Estimates for ideal, clean interfaces

At the estimated r2SCAN+rVV10 level, P63/mmc Co(10-11) on Pmc21 ScAlN2(110) [wurtzite (10-10)] (remark: this method failed a lab check: work of separation) shows a work of separation W_sep of 2.07 J/m^2.

According to estimated r2SCAN+rVV10, a cubic Tl2PtCl6(110)/orthorhombic Bi2S3(100) stack has a work of separation W_sep of 0.21 J/m^2.

According to estimated r2SCAN+rVV10, a tetragonal MnGa(001)/cubic KCl(100) stack (remark: this method failed a lab check: work of separation) has a work of separation W_sep of 0.35 J/m^2.

At the estimated r2SCAN+rVV10 level, a tetragonal Co2B(101)/tetragonal Hf3Si2(111) stack shows a work of separation W_sep of 4.44 J/m^2.

At the estimated r2SCAN+rVV10 level, a cubic Co2MnSi(111)/trigonal HfSe2(0001) stack (remark: this method failed a lab check: work of separation) shows a work of separation W_sep of 1.56 J/m^2.

At the estimated r2SCAN+rVV10 level, Pnma LaLuO3(100) on R-3m RbHoO2(0001) shows a work of separation W_sep of 0.3 J/m^2.

At the estimated r2SCAN+rVV10 level, a cubic RuSe2(100)/tetragonal Ba2CaWO6(110) stack shows a work of separation W_sep of 0.72 J/m^2.

At the estimated r2SCAN+rVV10 level, an orthorhombic Ag2GeS3(100)/hexagonal CaAgAs(10-10) stack shows a work of separation W_sep of 1.03 J/m^2.

According to estimated r2SCAN+rVV10, a trigonal PtTe2(0001)/trigonal Zr5Te6(11-20) stack has a work of separation W_sep of 0.89 J/m^2.

According to estimated r2SCAN+rVV10, a cubic HoAs(100)/rhombohedral Ti8C5(01-12) stack has a work of separation W_sep of 1.74 J/m^2.

At the estimated r2SCAN+rVV10 level, P21/c Pd7Se2(001) on Pm-3m Fe4N(100) shows a work of separation W_sep of 3.69 J/m^2.

According to estimated r2SCAN+rVV10, a hexagonal TaB2(10-11)/cubic HfB12(110) stack has a work of separation W_sep of 3.36 J/m^2.

According to estimated r2SCAN+rVV10, a cubic CoGa(110)/orthorhombic LaScO3(001) stack (remark: this method failed a lab check: work of separation) has a work of separation W_sep of 1.34 J/m^2.

At the estimated r2SCAN+rVV10 level, a cubic LuS(100)/tetragonal CuInS2(101) stack (remark: this method failed a lab check: work of separation) shows a work of separation W_sep of 1.63 J/m^2.

At the estimated r2SCAN+rVV10 level, a cubic Cu(100)/cubic CdS(100) stack (remark: this method failed a lab check: work of separation) shows a work of separation W_sep of 1.97 J/m^2.

At the estimated r2SCAN+rVV10 level, a tetragonal TaO2(110)/tetragonal LaOCl(001) stack (remark: this method failed a lab check: work of separation) shows a work of separation W_sep of 0.66 J/m^2.

According to estimated r2SCAN+rVV10, I41md TaP(101) on Fm-3m PtSn2(111) has a work of separation W_sep of 1.7 J/m^2.

According to estimated r2SCAN+rVV10, a cubic NbO(100)/orthorhombic PdP2O6(010) stack (remark: this method failed a lab check: work of separation) has a work of separation W_sep of 1.92 J/m^2.

At the estimated r2SCAN+rVV10 level, a hexagonal ThNi2(10-10)/orthorhombic YGe(001) stack shows a work of separation W_sep of 3.48 J/m^2.

According to estimated r2SCAN+rVV10, C2/m CuAl(001) on P4/mmm BaNb7O9(001) has a work of separation W_sep of 1.43 J/m^2.

According to estimated r2SCAN+rVV10, P63/mmc CuS(0001) on P63/mmc Tl(10-10) has a work of separation W_sep of 1.07 J/m^2.

At the estimated r2SCAN+rVV10 level, P63/mmc Cr2AlC(0001) on Pm-3m FeNi3(110) shows a work of separation W_sep of 5.42 J/m^2.

At the estimated r2SCAN+rVV10 level, an orthorhombic TiSi(001)/GaSe(0001) [P-6m2] stack (remark: this method failed a lab check: work of separation) shows a work of separation W_sep of 0.71 J/m^2.

At the estimated r2SCAN+rVV10 level, P63/mmc Ru(10-10) on Fm-3m Al(110) shows a work of separation W_sep of 4.26 J/m^2.

At the estimated r2SCAN+rVV10 level, a hexagonal Hf(0001)/cubic RbAu(110) stack (remark: this method failed a lab check: work of separation) shows a work of separation W_sep of 1.84 J/m^2.

At the estimated r2SCAN+rVV10 level, a cubic TaN(100)/rhombohedral NaTlO2(10-14) stack (remark: this method failed a lab check: work of separation) shows a work of separation W_sep of 2.88 J/m^2.

According to estimated r2SCAN+rVV10, a tetragonal TaRu(101)/cubic V3Si(100) stack has a work of separation W_sep of 4.68 J/m^2.

At the estimated r2SCAN+rVV10 level, Im-3m Na(100) on Fm-3m ScN(100) (remark: this method failed a lab check: work of separation) shows a work of separation W_sep of 0.5 J/m^2.

At the estimated r2SCAN+rVV10 level, Pm-3m Fe4N(100) on I4/mcm Ta2B(101) shows a work of separation W_sep of 4.99 J/m^2.

According to estimated r2SCAN+rVV10, a cubic LaMg3(111)/cubic LuS(100) stack has a work of separation W_sep of 1.25 J/m^2.

At the estimated r2SCAN+rVV10 level, Sr(111) bonded to wolframite-structured MgWO4(010) (remark: this method failed a lab check: a work of adhesion's change between two substrates) shows a work of separation W_sep of 1.16 J/m^2.

According to estimated r2SCAN+rVV10, a hexagonal YCo5(0001)/cubic Rh(100) stack has a work of separation W_sep of 4.47 J/m^2.